A fitted model's guesses for materials that may not exist (not simulated directly):

compound & symmetry & system & method & result \\
\hline
Nd$_{3}$PtO$_{7}$ & Cmcm & - & ML-DFT (r2SCAN) & ρλ 65 ×10⁻¹⁶ Ω m² \\
Ba3Ni2O5 & Immm & at 300 K & ML-r²SCAN+U & phononic part of the thermal conductivity 4 W m-1 K-1 \\